At the ML-r2SCAN+rVV10 level, AgF₄NbO (space group C2) shows a vibrational free energy (100 K) of 46.4 meV/atom.
At the ML-r2SCAN+U level, Al₂Cu₇O₁₀ (space group P-1) shows a vibrational free energy (100 K) of 65.9 meV/atom.
At the ML-DFT (r2SCAN) level, Bi₂BrO₄Y (space group P4/mmm) shows a vibrational free energy (100 K) of 43.7 meV/atom.
At the ML-r2SCAN+rVV10 level, C₆H₄CdN₄S₂ (space group C2/c) shows a vibrational free energy (100 K) of 159.7 meV/atom.
According to ML-DFT (r2SCAN), Ag₃Be₆BiSb₄Te₁₃ (space group C222) has a vibrational free energy (100 K) of 23.0 meV/atom.
According to ML-DFT (r2SCAN), Ag₇Al₈KO₁₆ (space group P1) has a vibrational free energy (100 K) of 66.4 meV/atom.
At the ML-DFT (r2SCAN) level, Co₂Sr (space group Fd-3m) shows a vibrational free energy (100 K) of 18.0 meV/atom.
According to ML-r2SCAN+rVV10, InRbSe₄Si (space group Cmce) has a vibrational free energy (100 K) of 20.8 meV/atom.
At the ML-DFT (r2SCAN) level, V4P3 (space group I-43d) shows a vibrational free energy (100 K) of 49.2 meV/atom.
According to ML-r2SCAN+rVV10, Li2Ni3Se4 (space group Fmmm) has a vibrational free energy (100 K) of 30.9 meV/atom.
According to ML-DFT (r2SCAN), FO₃PrS (space group P1) has a vibrational free energy (100 K) of 67.7 meV/atom.
At the ML-r2SCAN+rVV10 level, Na3CeSc2S6 (space group P21212) shows a vibrational free energy (100 K) of 33.0 meV/atom.
At the ML-DFT (r2SCAN) level, MgNi₃O₅Sr (space group Immm) shows a vibrational free energy (100 K) of 58.7 meV/atom.
According to ML-DFT (r2SCAN), Ga₄O₉Sr₃ (space group Cmm2) has a vibrational free energy (100 K) of 59.2 meV/atom.
According to ML-r2SCAN+U+rVV10, BrHMnO (space group Pnma) has a vibrational free energy (100 K) of 103.5 meV/atom.
At the ML-DFT (r2SCAN) level, O₂Y (space group I4/mmm) shows a vibrational free energy (100 K) of 60.1 meV/atom.